Estimates from a network trained on simulations for materials that may not exist (not first-principles results).

We ran ML-r2SCAN on a (110)-oriented surface of AgAlS2 (silver aluminum disulfide) (space group Pna21, no. 33) and found that its energy of occupied surface states above the valence band maximum is 0.527 eV.
We ran ML-r2SCAN on BiClCrO4 (110) (space group C2/m, no. 12) and found that its energy of occupied surface states above the valence band maximum is 0.267 eV.